Machine-learning estimates, not calculations

ML-HSE06 run on bixbyite In2O3, interstitial Be atom adjacent to a Zn substitutional on In (remark: shallow levels aren't counted) finished: transition level above valence band (+2/+1) = 0.04 eV
surrogate HSE06 run on diamond (C), substitutional Sc impurity adjacent to a substitutional Al impurity (remark: shallow levels aren't counted) finished: transition level above valence band (0/-1) = 3.66 eV
ML-predicted HSE06 run on diamond-cubic Ge (space group Fd-3m), B on Ge's site next to interstitial Be (remark: shallow levels aren't counted) finished: transition level above valence band (+1/-1) = 0.56 eV
estimated HSE06 run on 2H-WS2 (space group P63/mmc), Mg on W's site next to interstitial H (remark: shallow levels aren't counted) finished: transition level above valence band (-1/-2) = 0.59 eV
ML-estimated HSE06 run on Si, substitutional P impurity adjacent to a substitutional Ag impurity (remark: shallow levels aren't counted) finished: transition level above valence band (0/-1) = 0.85 eV
surrogate HSE06 run on molybdenite (MoS2) (space group P63/mmc), Ta substitutional on Mo adjacent to a Mg substitutional on Mo (remark: shallow levels aren't counted) finished: transition level above valence band (-1/-2) = 0.77 eV
ML-predicted HSE06 run on zinc-blende InP (space group F-43m), interstitial Co next to interstitial Co (remark: shallow levels aren't counted) finished: transition level above valence band (+2/+1) = 1.35 eV
surrogate HSE06 run on 2H-WSe2 (space group P63/mmc), interstitial Ni atom adjacent to an I substitutional on Se (remark: shallow levels aren't counted) finished: transition level above valence band (+2/+1) = 0.32 eV
ML-estimated HSE06 run on Hf1 O4 Zr1 (space group Pc), interstitial H atom adjacent to a Re substitutional on Zr, ordered mixed crystal (remark: shallow levels aren't counted) finished: transition level above valence band (+3/+2) = 2.63 eV
estimated HSE06 run on Ca1 F2 (space group Fm-3m), interstitial O atom adjacent to a Mg substitutional on Ca (remark: shallow levels aren't counted) finished: transition level above valence band (-1/-2) = 4.86 eV
ML-HSE06 run on zircon (ZrSiO4), interstitial H atom adjacent to a Br substitutional on O (remark: shallow levels aren't counted) finished: transition level above valence band (0/-2) = 5.93 eV
estimated HSE06 run on monoclinic Ga2O3, Re substitutional on Ga adjacent to a Ge substitutional on Ga (remark: shallow levels aren't counted) finished: transition level above valence band (+4/+3) = 1.14 eV
ML-estimated HSE06 run on As1 Ga1, Zn substitutional on Ga adjacent to a Sr substitutional on Ga (remark: shallow levels aren't counted) finished: transition level above valence band (+1/0) = 0.01 eV
estimated HSE06 run on monoclinic HfO2 (space group P21/c), interstitial Fe next to interstitial H (remark: shallow levels aren't counted) finished: transition level above valence band (+4/+3) = 1.55 eV
ML-predicted HSE06 run on α-Al2O3, Sn substitutional on Al adjacent to a Se substitutional on O (remark: shallow levels aren't counted) finished: transition level above valence band (+1/-1) = 5.71 eV
ML-HSE06 run on zinc-blende CdTe (space group F-43m), Ga on Cd's site next to Mo on Cd's site (remark: shallow levels aren't counted) finished: transition level above valence band (+2/+1) = 0.5 eV
ML-predicted HSE06 run on hexagonal La2O3, Se substitutional on O adjacent to a N substitutional on O (remark: shallow levels aren't counted) finished: transition level above valence band (+1/-1) = 2.53 eV
surrogate HSE06 run on rutile SnO2, W substitutional on Sn adjacent to a N substitutional on O (remark: shallow levels aren't counted) finished: transition level above valence band (+6/+5) = 0.13 eV
ML-estimated HSE06 run on Mg1 O1, interstitial Mn atom adjacent to an interstitial Be atom (remark: shallow levels aren't counted) finished: transition level above valence band (+1/0) = 5.53 eV
estimated HSE06 run on m-ZrO2, interstitial N atom adjacent to an interstitial K atom (remark: shallow levels aren't counted) finished: transition level above valence band (+4/+3) = 0.94 eV
estimated HSE06 run on Ga1 P1, Mg substitutional on Ga adjacent to a Li substitutional on Ga (remark: shallow levels aren't counted) finished: transition level above valence band (-2/-3) = 1.09 eV
ML-predicted HSE06 run on α-quartz SiO2 (space group P3221), N substitutional on O adjacent to a Ca substitutional on Si (remark: shallow levels aren't counted) finished: transition level above valence band (-1/-2) = 4.86 eV
surrogate HSE06 run on ZnTe (space group F-43m), Br on Te's site next to F on Te's site (remark: shallow levels aren't counted) finished: transition level above valence band (+2/0) = 1.24 eV
surrogate HSE06 run on rhombohedral perovskite LaAlO3, interstitial Cr atom adjacent to an Al vacancy defect (remark: shallow levels aren't counted) finished: transition level above valence band (+3/+1) = 0.7 eV